{"compound": "RbH₃", "space_group": "Cmcm, No. 63", "method": "ML-r²SCAN", "distance to the next conduction band [eV]": 0.2}
{"compound": "Li₃NpS₄", "space_group": "P2/c, No. 13", "method": "ML-r²SCAN", "distance to the next conduction band [eV]": 0.0}
{"compound": "Cs₂LiAuH₄", "space_group": "Fddd, No. 70", "method": "ML-r²SCAN", "distance to the next conduction band [eV]": 0.3}
{"compound": "InSbSe₃", "space_group": "R3m, No. 160", "method": "ML-r2SCAN+rVV10", "distance to the next conduction band [eV]": 1.1}
{"compound": "Ba₂CeThP₄", "space_group": "P2/m, No. 10", "method": "ML-r2SCAN+rVV10", "distance to the next conduction band [eV]": 0.0}
{"compound": "K₃V₅O₁₄", "space_group": "Pnnm, No. 58", "method": "ML-r²SCAN", "distance to the next conduction band [eV]": 0.0}
{"compound": "Si6H14Cl2N2O2Pt", "space_group": "Pc", "method": "ML-r2SCAN+rVV10", "distance to the next conduction band [eV]": 0.1}
{"compound": "Li₃Ga₄CuCl₁₆", "space_group": "Pna2₁, No. 33", "method": "ML-r2SCAN+rVV10", "distance to the next conduction band [eV]": 0.4}
{"compound": "Cs2ICl", "space_group": "P4/nmm", "method": "ML-r2SCAN+rVV10", "distance to the next conduction band [eV]": 0.4}
{"compound": "C₄H₈Br₂N₄", "space_group": "P2₁/c, No. 14", "method": "ML-r2SCAN+rVV10", "distance to the next conduction band [eV]": 0.0}
{"compound": "BiAl₂HoO₆", "space_group": "C2/c, No. 15", "method": "ML-r²SCAN", "distance to the next conduction band [eV]": 0.4}
{"compound": "SrSnS₃", "space_group": "C2/c, No. 15", "method": "ML-r2SCAN+rVV10", "distance to the next conduction band [eV]": 0.3}
{"compound": "C₁₀H₆Br₄Cl₂CoN₂", "space_group": "P4̄b2, No. 117", "method": "ML-r2SCAN+rVV10", "distance to the next conduction band [eV]": 0.0}
{"compound": "Rb2USi4O12", "space_group": "P-1", "method": "ML-r²SCAN", "distance to the next conduction band [eV]": 0.1}
{"compound": "Hg(PF₆)Br", "space_group": "P1, No. 1", "method": "ML-r2SCAN+rVV10", "distance to the next conduction band [eV]": 3.2}
{"compound": "YCu₇O₁₂", "space_group": "Im3̄, No. 204", "method": "ML-r²SCAN", "distance to the next conduction band [eV]": 0.0}
{"compound": "Li2SiS3", "space_group": "Cc", "method": "ML-r2SCAN+rVV10", "distance to the next conduction band [eV]": 0.4}
{"compound": "C16H11MnN4O3", "space_group": "P-3m1", "method": "ML-r2SCAN+rVV10", "distance to the next conduction band [eV]": 0.0}
{"compound": "Al₂Ga₂GeO₈", "space_group": "P4/mmm, No. 123", "method": "ML-r²SCAN", "distance to the next conduction band [eV]": 2.1}
{"compound": "Hg₂AuAlS₄", "space_group": "I4̄2m, No. 121", "method": "ML-r²SCAN", "distance to the next conduction band [eV]": 2.7}
{"compound": "Zn₄Cd₂GaP₂F₉", "space_group": "C2/c, No. 15", "method": "ML-r²SCAN", "distance to the next conduction band [eV]": 1.1}
{"compound": "AgInTeSe", "space_group": "Cc, No. 9", "method": "ML-r2SCAN+rVV10", "distance to the next conduction band [eV]": 1.8}
{"compound": "Ba₂AuN", "space_group": "R3̄m, No. 166", "method": "ML-r2SCAN+rVV10", "distance to the next conduction band [eV]": 1.3}
{"compound": "Ca2GaYO5", "space_group": "Cmc21", "method": "ML-r²SCAN", "distance to the next conduction band [eV]": 0.7}
{"compound": "P₄H₄CuN₂O₄Re", "space_group": "P2₁/c, No. 14", "method": "ML-r2SCAN+rVV10", "distance to the next conduction band [eV]": 0.0}
{"compound": "ScF3", "space_group": "P-3c1", "method": "ML-r²SCAN", "distance to the next conduction band [eV]": 0.0}
{"compound": "CaBe₂F₆", "space_group": "C2/c, No. 15", "method": "ML-r²SCAN", "distance to the next conduction band [eV]": 1.6}
{"compound": "Fr₂KTlCl₆", "space_group": "Fm3̄m, No. 225", "method": "ML-r2SCAN+rVV10", "distance to the next conduction band [eV]": 3.8}
{"compound": "YNa₃F₆", "space_group": "R3m, No. 160", "method": "ML-r²SCAN", "distance to the next conduction band [eV]": 2.0}
{"compound": "Zr₂OF₄", "space_group": "Cc, No. 9", "method": "ML-r2SCAN+rVV10", "distance to the next conduction band [eV]": 0.0}
{"compound": "C₉H₂₀Br₂N₂O₅P", "space_group": "P1̄, No. 2", "method": "ML-r2SCAN+rVV10", "distance to the next conduction band [eV]": 0.2}
{"compound": "RbCs₂Sn₂Br₇", "space_group": "Imm2, No. 44", "method": "ML-r2SCAN+rVV10", "distance to the next conduction band [eV]": 0.0}